Estimated by a model fitted to DFT

| Compound | Symmetry | Case | Theory | Remark | Result |
|---|---|---|---|---|---|
| InGaZnO4 | P2/m, monoclinic | Be substitutional on In next to a Ti substitutional on Ga, compositionally ordered alloy | ML-predicted HSE | shallow levels aren't counted | (1+/0) defect level above the top of the valence band 0.47 eV |
| Si | - | substitutional N next to the Fe interstitial | estimated HSE | shallow levels aren't counted | (1+/0) defect level above the top of the valence band 0.44 eV |
| baddeleyite-type HfO2 | - | N substitutional on O next to the Cr interstitial | ML-predicted HSE | shallow levels aren't counted | (1+/0) defect level above the top of the valence band 3.43 eV |
| alpha-quartz SiO2 | - | Cu substitutional on Si next to a Ga substitutional on Si | surrogate HSE | shallow levels aren't counted | (2−/3−) defect level above the top of the valence band 4.53 eV |
| monoclinic Ga2O3 | - | Se substitutional on O next to interstitial O | ML-estimated HSE | shallow levels aren't counted | (4+/2+) defect level above the top of the valence band 0.88 eV |
| AlN | - | Cd substitutional on Al next to a S substitutional on N | ML-estimated HSE | shallow levels aren't counted | (1+/0) defect level above the top of the valence band 0.4 eV |
| beta-Si3N4 | P63/m | As on N's site next to C on Si's site | ML-predicted HSE | shallow levels aren't counted | (2−/4−) defect level above the top of the valence band 5.43 eV |
| 4H-SiC | P63mc | C on Si's site next to Mn on C's site | ML-estimated HSE | shallow levels aren't counted | (2+/1+) defect level above the top of the valence band 0.5 eV |
| monoclinic ZrO2 | P21/c, monoclinic | Ag substitutional on Zr next to an In substitutional on Zr | ML-estimated HSE | shallow levels aren't counted | (1+/0) defect level above the top of the valence band 0.41 eV |
| GaN | - | Sn substitutional on Ga next to a W substitutional on Ga | estimated HSE | shallow levels aren't counted | (3+/2+) defect level above the top of the valence band 1.38 eV |
| Si2N2O | Cmc21, orthorhombic | C substitutional on O next to a S substitutional on N | ML-estimated HSE | shallow levels aren't counted | (0/1−) defect level above the top of the valence band 3.2 eV |
| hexagonal BN | - | Br substitutional on N next to the Co interstitial | ML-predicted HSE | shallow levels aren't counted | (4+/3+) defect level above the top of the valence band 0.3 eV |
| bixbyite In2O3 | Ia-3, cubic | B substitutional on In next to a Ba substitutional on In | ML-estimated HSE | shallow levels aren't counted | (1+/0) defect level above the top of the valence band 0.67 eV |
| alpha-quartz GeO2 | P3121 | interstitial C next to interstitial H | ML-estimated HSE | shallow levels aren't counted | (0/1−) defect level above the top of the valence band 4.42 eV |
| α-Al2O3 | - | Te substitutional on O next to the Li interstitial | ML-HSE | shallow levels aren't counted | (3+/2+) defect level above the top of the valence band 1.4 eV |
| ZnO | - | As substitutional on O next to a Be substitutional on Zn | ML-HSE | shallow levels aren't counted | (3+/2+) defect level above the top of the valence band 0.51 eV |
| 2H-MoS2 | P63/mmc, hexagonal | Ba substitutional on Mo next to a Mo monovacancy | estimated HSE | shallow levels aren't counted | (1−/2−) defect level above the top of the valence band 0.88 eV |